Calculated results with some random noise added

Calculations on Sn in place of one Hf atom beside substitutional Al on the Hf sublattice in monoclinic HfO2 (P21/c) with approximate HSE06 yield a pair binding energy at total charge 0 of 0.21 eV.